Surrogate-model predictions

| formula | symmetry | case | theory | result |
|---|---|---|---|---|
| monoclinic HfO2 | - | Ba on Hf's site next to La on Hf's site | ML-estimated HSE06 | binding energy associated with Ba_Hf(0) + La_Hf(0) → Ba_Hf–La_Hf(0) 0.7 eV |
| β-Ga2O3 | C2/m | Re_Ga-V_Ga complex | ML-predicted HSE06 | binding energy (positive if they attract) (Fermi level at mid-gap) 2.99 eV |